Values estimated by a neural network (not simulated directly)

We ran ML-DFT (r2SCAN) on SrAs2 (P-43m) and found that its phonon free energy at 200 K is -10.6 meV/atom.

We ran ML-DFT (r2SCAN) on PtZn6O8 (Fm-3m) and found that its phonon free energy at 200 K is 45.3 meV/atom.

When TiNiY2Se6 (P2_1/c) is calculated with ML-r2SCAN+U, the phonon free energy at 200 K is 0.0 meV/atom.

We ran ML-DFT (r2SCAN) on SiRh (Pm-3m) and found that its phonon free energy at 200 K is 19.9 meV/atom.

When CrLiCl4 (Imma) is calculated with ML-r2SCAN+U, the phonon free energy at 200 K is 20.7 meV/atom.

We ran ML-r2SCAN+rVV10 on Rb2GeAs2 (Ibam) and found that its phonon free energy at 200 K is -16.5 meV/atom.

When VCaO3Br (Pnma) is calculated with ML-DFT (r2SCAN), the phonon free energy at 200 K is 45.0 meV/atom.

We ran ML-r2SCAN+U on lithium aluminum molybdate (C2/c) and found that its phonon free energy at 200 K is 67.4 meV/atom.

When Zn3Fe14O24 (Imm2) is calculated with ML-r2SCAN+U, the phonon free energy at 200 K is 57.9 meV/atom.

We ran ML-DFT (r2SCAN) on AuTiTa2Se5 (P4_2/mmc) and found that its phonon free energy at 200 K is 1.7 meV/atom.

We ran ML-r2SCAN+rVV10 on PtCs2S2 (Immm) and found that its phonon free energy at 200 K is -8.4 meV/atom.

We ran ML-r2SCAN+U on GeW3S3O13 (R3m) and found that its phonon free energy at 200 K is 65.9 meV/atom.

We ran ML-DFT (r2SCAN) on copper selenite (Pnma) and found that its phonon free energy at 200 K is 53.3 meV/atom.

When Sc3GaN4 (P2/c) is calculated with ML-DFT (r2SCAN), the phonon free energy at 200 K is 60.9 meV/atom.

We ran ML-DFT (r2SCAN) on Sc8N5 (R-3m) and found that its phonon free energy at 200 K is 54.1 meV/atom.

When IrSe2O5 (C2/c) is calculated with ML-r2SCAN+rVV10, the phonon free energy at 200 K is 54.8 meV/atom.

We ran ML-DFT (r2SCAN) on BaAl4Se7 (Pmn21) and found that its phonon free energy at 200 K is 8.1 meV/atom.

When AuSb3 (Im-3) is calculated with ML-DFT (r2SCAN), the phonon free energy at 200 K is -19.7 meV/atom.

We ran ML-DFT (r2SCAN) on LiAlGe (F-43m) and found that its phonon free energy at 200 K is 34.6 meV/atom.

We ran ML-r2SCAN+rVV10 on PtSbPS4 (P2_1/m) and found that its phonon free energy at 200 K is 23.4 meV/atom.

When Mo3Lu2Y2P2O20 (Cm) is calculated with ML-DFT (r2SCAN), the phonon free energy at 200 K is 65.7 meV/atom.

We ran ML-r2SCAN+rVV10 on Ga4CuSb4Se (R3m) and found that its phonon free energy at 200 K is -4.1 meV/atom.

When SrInSc3 (Pm-3m) is calculated with ML-DFT (r2SCAN), the phonon free energy at 200 K is -4.7 meV/atom.

We ran ML-r2SCAN+rVV10 on AlMnAg2Se4 (I-4) and found that its phonon free energy at 200 K is -6.3 meV/atom.